# Values estimated by a neural network for possibly hypothetical materials (not first-principles results)

[ML-r2SCAN] tetragonal Ba2CaNi4In3 (space group P-4m2): plasma frequency = 3.3 eV
[ML-HSE06] orthorhombic Co4Cu5Bi6Se20 (space group Fmmm): estimated band gap = 0.0 eV